Estimated by a model fitted to DFT

2H-WSe2, Be_W-P_W complex by ML-HSE06 → energy gain upon Be_W(0) + P_W(-1) → Be_W–P_W(-1) 0.73 eV
Hf0.5Zr0.5O2 in hafnia's polar orthorhombic form, with Hf and Zr in alternate (001) planes, As-on-O substitution immediately neighbouring an interstitial Mn atom by ML-estimated HSE06 → binding energy when E_F lies at the conduction band's bottom 0.3 eV
wurtzite AlN in P63mc, Ba on Al's site next to interstitial Be by ML-predicted HSE06 (remark: shallow levels aren't counted) → +2/+1 level, VBM-referenced 0.5 eV
zinc-blende InP, substitutional Ga on the In site immediately neighbouring Cd on the In sublattice by surrogate HSE06 → binding energy (positive if they attract) (Cd_In(-1) + Ga_In(0) → Cd_In–Ga_In(-1)) 0.01 eV
alpha-Ge, interstitial Be next to a Cr_i interstitial by estimated HSE06 (remark: shallow levels aren't counted) → +2/+1 level relative to the VBM 0.13 eV
Si-I, extra Cu atom between lattice sites with a single Na interstitial as its nearest neighbour by ML-estimated HSE06 (remark: shallow levels aren't counted) → transition level for +1/0 relative to the VBM 0.95 eV
ZnSe in F-43m, Ge atom at an interstitial site, q = 0, zinc-blende by ML-estimated r2SCAN → hopping barrier for long-range diffusion 0.65 eV
α-Al2O3, nearest-neighbor pair of a H interstitial and Ag in place of one Al atom by ML-HSE06 → binding energy of the +2 complex 0.26 eV
monoclinic ZrO2, nearest-neighbour pair of one Ba atom in place of a host Zr atom and Ca at a site normally held by Zr by estimated HSE06 → complex binding energy for total charge -2 0.92 eV
zinc-blende CdTe in F-43m, 1NN complex of the Cd monovacancy with the Re-on-Cd substitution by surrogate HSE06 (remark: shallow levels aren't counted) → +1/-1 ionization level above the VBM 0.32 eV
4H-SiC, Se occupying one Si site directly beside substitutional P on the Si site by estimated HSE06 → binding energy of the complex formed via P_Si(+1) + Se_Si(0) + e⁻ → P_Si–Se_Si(0) 0.47 eV
GaSb in F-43m, Sn atom at an interstitial site in the +2 charge state, zinc-blende by estimated r2SCAN → migration barrier 1.13 eV
alpha-quartz SiO2 in P3221, Cd on the Si sublattice in the first coordination shell of substitutional C on the O site by ML-HSE06 → equilibrium binding energy at mid-gap 2.12 eV
molybdenite (MoS2) in P63/mmc, Mg occupying one Mo site in the first coordination shell of the N-on-S substitution by estimated HSE06 → energy lowering upon pairing, Mg_Mo(0) + N_S(0) → Mg_Mo–N_S(0) 0.7 eV
zinc-blende GaAs in F-43m, 1NN complex of Sn occupying one Ga site with Ta at a site normally held by Ga by ML-HSE06 (remark: shallow levels aren't counted) → transition level above valence band (+2/+1) 0.63 eV
3C-GaP, substitutional C on the P site in the first coordination shell of the Br-on-P substitution by surrogate HSE06 → association energy for Br_P(0) + C_P(-1) → Br_P–C_P(-1) 0.22 eV
HfSiO4 in I41/amd, Cu occupying one Si site immediately neighbouring one As atom in place of a host O atom by ML-predicted HSE06 (remark: shallow levels aren't counted) → ε(-3/-4) above the valence band maximum 5.17 eV
rutile GeO2, S on the O site paired with Sc on the Ge site by estimated HSE06 → binding energy with the Fermi level at the conduction band's bottom -0.04 eV
m-HfO2, interstitial O immediately neighbouring a single Al atom replacing Hf by surrogate HSE06 → binding energy (positive if they attract) (Fermi level at the host's own trapped hole's level) 0.87 eV
wurtzite GaN in P63mc, Ag on the Ga sublattice and a single Zn atom replacing Ga side by side by ML-predicted HSE06 → binding energy (positive if they attract) (Ag_Ga(-2) + Zn_Ga(-1) → Ag_Ga–Zn_Ga(-3)) -0.91 eV
MgO, Y_i with charge +3, rock-salt by ML-estimated r2SCAN → migration energy 2.92 eV
rutile TiO2 in P42/mnm, Ca replacing a Ti atom next to Sc at a Ti site by ML-estimated HSE06 (remark: shallow levels aren't counted) → ε(-1/-3) − E_V 0.71 eV
fluorite CaF2, vacancy left by a missing F atom directly beside Zn on the Ca sublattice by ML-estimated HSE06 (remark: shallow levels aren't counted) → thermodynamic charge transition level (0/-1) from the valence band 7.41 eV
Co, Co-site Sb with an adjacent Co vacancy, hcp by ML-predicted r2SCAN → migration barrier 0.9 eV
beta-Ga2O3 in C2/m, first-neighbour pair formed by an extra K atom between lattice sites and an extra H atom between lattice sites by ML-HSE06 → reaction energy gain for H_i(+1) + K_i(+1) + 2 e⁻ → H_i–K_i(0) -0.05 eV
CuAu-type InGaAs2, Se_As substitution beside a C atom occupying an In site, an ordered alloy by ML-HSE06 → binding energy evaluated at the conduction band's bottom 0.08 eV
β-Si3N4, La on Si's site next to Mg on Si's site by ML-HSE06 → energy gain upon La_Si(0) + Mg_Si(0) → La_Si–Mg_Si(0) 1.59 eV
cubic Y2O3 in Ia-3, nearest-neighbour pair of interstitial Co and one W atom in place of a host Y atom by estimated HSE06 (remark: shallow levels aren't counted) → thermodynamic charge transition level (-1/-2) from the valence band 5.01 eV
YF3 in Pnma, S migration by the vacancy mechanism, orthorhombic, on F's site, paired with a vacancy of F, charge 0 by ML-estimated r2SCAN → migration energy 1.16 eV
zinc-blende ZnS, nearest-neighbor pair of a H interstitial and Ti substituting for Zn by ML-HSE06 → association energy for Ti_Zn(+2) + H_i(+1) → Ti_Zn–H_i(+3) -0.86 eV
hexagonal La2O3 in P-3m1, Hf on La's site next to Se on O's site by surrogate HSE06 → pair binding energy (Hf_La(-1) + Se_O(0) → Hf_La–Se_O(-1)) 0.88 eV
tetragonal SnO, 1NN complex of one Nb atom in place of a host Sn atom with the V_O defect by ML-predicted HSE06 (remark: shallow levels aren't counted) → transition level above valence band (+3/+1) 0.09 eV